The following values are all machine-learning estimates of the named functional's results, rather than calculations or measurements. Some random noise has been added.

When the Zn_{i}–Ca_{Si} pair in silicon (Si) is treated with estimated hybrid DFT (HSE06), the association energy (neutral pair from neutral constituents, positive = bound) is about 3.2 eV.
Estimated DFT (r2SCAN) | the V (bcc)/SiGe(110) interface with one Al atom in an interstitial position (remark: an idealized interface) | best-site segregation energy | -2.70 eV
With estimated hybrid DFT (HSE06), the binding energy (positive = bound) for neutral pair from neutral constituents for Br on O's site next to interstitial B in alpha-quartz GeO2 (P3121) is about -0.51 eV.
Checked the estimated DFT (r2SCAN) energy of segregation (dopant at the optimal interface site minus dopant in the semiconductor) for the Ga-on-Si substitution at the interface between Ti2AlC and SiGe(100) (remark: an idealized interface) and got -0.6 eV.
